Provenance: each value below was estimated by a machine-learned model emulating the named method, and none was calculated or measured. Some random noise has been added.

In the ML-predicted HSE06 description of the complex formed by a substitutional Pt impurity at the Ga site and a substitutional Mn impurity at the Ga site (Pt_Ga–Mn_Ga) in gallium monoarsenide (GaAs), the binding energy (positive if they attract) (between neutral defects) is about 0.8 eV.
Here the segregation energy (dopant energy at the best interface site minus that inside the semiconductor) for the Zn-on-Si substitution where Y<sub>5</sub>Ge<sub>3</sub> meets Si(111) (remark: an idealized interface) is given by ML-predicted r2SCAN as -2.6 eV.
Our ML-predicted HSE06 estimate of the interstitial binding energy (relative to the existing neutral cluster and a distant neutral interstitial, positive if bound) for the As2V cluster in diamond cubic Si (No. 227) with an interstitial Co atom attached is 3.1 eV.
At the ML-predicted HSE06 level, the pairing energy (neutral defects, energy cost of separating the pair) for a cadmium-on-silicon substitution next to an oxygen vacancy (Cd_Si–V_O) in zircon-type hafnium silicate is 6.9 eV.
ML-predicted r2SCAN relaxed adhesion energy (work per area to split the interface, minimized over which surface keeps the impurity) for the Rh(111)/Sr<sub>2</sub>TiO<sub>4</sub>(001) interface after the addition of 9.3e14 B atoms per square centimetre (remark: not checked against measurements): 2.6 J m⁻².
For the Lu/SiGe(001) heterointerface hosting a single Ru interstitial (remark: an idealized interface), the minimum segregation energy (interface minus semiconductor interior, at the most favourable site) expected from ML-predicted r2SCAN is -1.68 eV.
ML-predicted HSE06 association energy for neutral defects (> 0 is attractive) for the Ti–Ru complex (Ti_i–Ru_i) in 4H-silicon carbide: about 2.3 eV.
For the Nbᵢ–Crᵢ center in rhombohedral LAO, ML-predicted HSE06 gives the binding energy (positive if they attract) (between neutral defects) as 2.7 eV.
Going by ML-predicted HSE06, the complex binding energy (positive = bound) for neutral pair from neutral constituents for interstitial Pt next to interstitial Ru in Si2N2O (Cmc21) should be 1.97 eV.
System: a single Se atom replacing Si sitting between the Na film and the SiGe(110) surface (remark: an idealized interface); functional: ML-predicted r2SCAN; interface segregation energy (lowest-energy interface site minus semiconductor bulk site): -2.9 eV.
